an orthorhombic LaAsTe(101)/tetragonal InGaAs2(112) [zincblende (110)] stack was studied in ML-r²SCAN+rVV10 with HSE06 band edges, where its band offset VBM(film) − VBM(substrate) equals 0.19 eV.
ZnN2H4Se (P2_1) was studied in ML-r²SCAN+D4, where its predicted band gap equals 3.14 eV.
CuLaPSe5 (P-1) was studied in ML-r²SCAN+rVV10, where its m_h equals 2.09 mₑ.
LaSc10Al4Zn7 (P6422) was studied in ML-DFT-r2SCAN, where its predicted band gap equals 0.00 eV.
Within ML-DFT-r2SCAN, the (010) face of C18H18N2 (P-1) (from the bulk band edges) is found to have an ionization potential (IP) of 5.08 eV.
a-(Ga2O3)0.595(TiO2)0.276(B2O3)0.129 was studied in ML-r²SCAN with HSE06's shift (remark: a learned potential made the glass; this method failed a lab check), where its predicted optical band gap (Tauc) equals 4.28 eV.
Within ML-HSE06+SOC, In0.625Al0.375P/Al0.4375Ga0.5625As0.9375Sb0.0625 on Zn0.875Cd0.125Se(001) (remark: this method failed a lab check) is found to have a band offset CBM(second layer) − CBM(first layer) of 0.02 eV.
Within ML-r²SCAN+rVV10, a film of antifluorite Rh2P(100) on tetragonal Ni3P(110) (remark: this method failed a lab check) is found to have a work of separation of 3.83 J/m^2.
Pd8GaAl2 (C2/m) was studied in ML-DFT-r2SCAN, where its G equals 43.7 GPa.
Re(0001) on B-ended AlB2(0001) (aluminium diboride structure) was studied in ML-r²SCAN+rVV10 (remark: this method failed a lab check), where its work of separation equals 4.69 J/m^2.
Within ML-r²SCAN+rVV10, a-(Al2O3)0.75(Ta2O5)0.25 (remark: a learned potential made the glass) is found to have a mass per unit volume of 4.89 g/cm³.
KGd(SeO4)2 (P-3m1) was studied in ML-DFT-r2SCAN, where its predicted band gap equals 4.60 eV.
Within ML-DFT-r2SCAN, Dy2GaSi (Amm2) (remark: 4f levels left out) is found to have a predicted band gap of 0.00 eV.
Within ML-r²SCAN+rVV10, a-Ga40In29Se31 (at.%) (remark: a learned potential made the glass) is found to have an E of 48.4 GPa.
Within ML-r²SCAN, quasi-harmonic to first order, Zr2FeN (P6_3/mmc) is found to have a r²SCAN orientation-averaged coefficient of linear thermal expansion at 300 K of 7.5 ppm/K.
Bi_S in Bi2S3 (Pnma) (under the most favorable growth conditions for the defect) was studied in ML-r²SCAN+rVV10 with HSE06 band edges (remark: further charges may be stable), where its ΔH_f (E_F = E_VBM + E_g/2) equals 0.83 eV.